{"formula": "ZrTa₂C₃", "sg": "P3̄m1", "xc": "ML-r2SCAN", "bulk elastic modulus [GPa]": 301}
{"formula": "YMg₁₄Sc₇Ta₇S₄₄", "sg": "Imm2", "xc": "ML-r2SCAN", "bulk elastic modulus [GPa]": 70}
{"formula": "HfZrC", "sg": "C2/m", "xc": "ML-PBEsol", "bulk elastic modulus [GPa]": 134}
{"formula": "Ta4RuMgSi2", "sg": "I4/mcm", "xc": "ML-PBEsol", "bulk elastic modulus [GPa]": 197}
{"formula": "Sr3SnI8", "sg": "P-1", "xc": "ML-r2SCAN", "bulk elastic modulus [GPa]": 11.6}
{"formula": "Ba5La15NiSb18As3", "sg": "Fmmm", "xc": "ML-r2SCAN+rVV10", "bulk elastic modulus [GPa]": 52}
{"formula": "Pt₂YB", "sg": "Cmcm", "xc": "ML-r2SCAN", "bulk elastic modulus [GPa]": 171}
{"formula": "K2LaSb4O12Cl", "sg": "R-3", "xc": "ML-r2SCAN+rVV10", "bulk elastic modulus [GPa]": 54}
{"formula": "Ba₁₂Sr₄ZrTi₁₅O₄₈", "sg": "P2₁", "xc": "ML-r2SCAN", "bulk elastic modulus [GPa]": 133}
{"formula": "Zr4Zn3Sn", "sg": "P4/mmm", "xc": "ML-r2SCAN", "bulk elastic modulus [GPa]": 111}
{"formula": "V₂CrGe", "sg": "Pmm2", "xc": "ML-r2SCAN", "bulk elastic modulus [GPa]": 151}
{"formula": "Ba4YMg3Ni3Au3", "sg": "P-3m1", "xc": "ML-r2SCAN", "bulk elastic modulus [GPa]": 33.2}